# Machine-learning estimates for real and hypothetical materials (not first-principles results)

[ML-r2SCAN] crystalline CrInN₂/a-Al₂O₃ gate stack (remark: a learned potential made the glass; this method failed a lab check): effective work function = 4.0 eV
[ML-r2SCAN] W₃Os/a-Al₂O₃ gate stack (remark: a learned potential made the glass; this method failed a lab check): effective work function = 4.2 eV
[ML-r2SCAN] crystalline Al3VC4 on amorphous Al2O3 (remark: a learned potential made the glass; this method failed a lab check): effective work function = 3.6 eV
[ML-r2SCAN] Pb₃Ta/a-Al₂O₃ gate stack (remark: a learned potential made the glass; this method failed a lab check): effective work function = 4.2 eV
[ML-r2SCAN] crystalline Nb₃YN₄/a-HfO₂ gate stack (remark: a learned potential made the glass; this method failed a lab check): effective work function = 3.5 eV
[ML-r2SCAN] AlNi on amorphous Al2O3 (remark: a learned potential made the glass; this method failed a lab check): effective work function = 3.9 eV
[ML-r2SCAN] Sc3Mo on amorphous SiO2 (remark: a learned potential made the glass; this method failed a lab check): effective work function = 3.3 eV
[ML-r2SCAN] Zr3Be on amorphous Al2O3 (remark: a learned potential made the glass; this method failed a lab check): effective work function = 3.7 eV
[ML-r2SCAN] largely disordered PbRu/a-HfO₂ gate stack (remark: a learned potential made the glass; this method failed a lab check): effective work function = 4.2 eV
[ML-r2SCAN] crystalline Os on amorphous ZrO2 with 4.5 O/nm² between them (remark: a learned potential made the glass; this method failed a lab check): effective work function = 5.0 eV
[ML-r2SCAN] crystalline AgIr on amorphous SiO2 (remark: a learned potential made the glass; this method failed a lab check): effective work function = 4.3 eV
[ML-r2SCAN] crystalline NbScN2 on amorphous ZrO2 (remark: a learned potential made the glass; this method failed a lab check): effective work function = 3.6 eV
[ML-r2SCAN] Cu3Os on amorphous Al2O3 (remark: a learned potential made the glass; this method failed a lab check): effective work function = 4.1 eV
[ML-r2SCAN] Ba3Mg on amorphous ZrO2 (remark: a learned potential made the glass; this method failed a lab check): effective work function = 3.5 eV
[ML-r2SCAN] CaZr/a-HfO₂ gate stack (remark: a learned potential made the glass; this method failed a lab check): effective work function = 3.3 eV
[ML-r2SCAN] crystalline SrAlC₂/a-ZrO₂ gate stack, with 2 interfacial O atoms per nm² (remark: a learned potential made the glass; this method failed a lab check): effective work function = 3.5 eV
[ML-r2SCAN] largely disordered AlCa on amorphous HfO2 (remark: a learned potential made the glass; this method failed a lab check): effective work function = 3.3 eV
[ML-r2SCAN] largely disordered NbSr/a-SiO₂ gate stack (remark: a learned potential made the glass; this method failed a lab check): effective work function = 2.8 eV
[ML-r2SCAN] crystalline ZnN on amorphous HfO2 (remark: a learned potential made the glass; this method failed a lab check): effective work function = 4.1 eV
[ML-r2SCAN] NbTi/a-ZrO₂ gate stack, with 4.5 interfacial O atoms per nm² (remark: a learned potential made the glass; this method failed a lab check): effective work function = 3.7 eV
[ML-r2SCAN] OsV/a-HfO₂ gate stack (remark: a learned potential made the glass; this method failed a lab check): effective work function = 4.0 eV
[ML-r2SCAN] largely disordered MnTl/a-ZrO₂ gate stack (remark: a learned potential made the glass; this method failed a lab check): effective work function = 4.0 eV
[ML-r2SCAN] largely disordered Mg₃Cr/a-Al₂O₃ gate stack, with 7 interfacial O atoms per nm² (remark: a learned potential made the glass; this method failed a lab check): effective work function = 3.2 eV
[ML-r2SCAN] crystalline Ta₃AlC₄/a-ZrO₂ gate stack, with 4.5 interfacial O atoms per nm² (remark: a learned potential made the glass; this method failed a lab check): effective work function = 3.8 eV